Surrogate-model predictions for possibly hypothetical materials (not calculations):

We ran ML-r²SCAN on As5HfLuTe2Zr3 (Imm2, orthorhombic) and found that its plasma frequency is 2.07 eV.
When Ga3PdSr (I4mm, tetragonal) is calculated with ML-r²SCAN, the plasma frequency is 5.72 eV.